# Learned estimates of DFT results for possibly hypothetical materials

When tetragonal YNi₂Al₅ (space group No. 139) is calculated with ML-r²SCAN, the ρ × λ (best axis) is 11.1 ×10⁻¹⁶ Ω m².
When monoclinic Hf₁₀ZrSc₃N₇ (space group No. 12) is calculated with ML-r²SCAN, the ρ × λ (best axis) is 16.0 ×10⁻¹⁶ Ω m².
We ran ML-r²SCAN on monoclinic Ba₈Pd₂In₃ (space group No. 12) and found that its ρ × λ (best axis) is 37.8 ×10⁻¹⁶ Ω m².
We ran ML-r²SCAN on orthorhombic LuNiIn₂ (space group No. 63) and found that its ρ × λ (best axis) is 14.3 ×10⁻¹⁶ Ω m².